Surrogate-model predictions

o-HfO2 (Pca2_1), tungsten at the hafnium position next to beryllium at the hafnium position; ML-predicted HSE06 (remark: shallow levels aren't counted); (+2/+1) defect level above the top of the valence band: 1.06 eV